A fitted model's guesses for real and hypothetical materials:

When Mo5Be2B4 [Cmmm, No. 65] is calculated with ML-r2SCAN meta-GGA, the enthalpy of formation is -0.44 eV per atom. When Hf deposited on ZnS(001) is calculated with ML-r2SCAN meta-GGA, the interface energy is -0.83 J/m².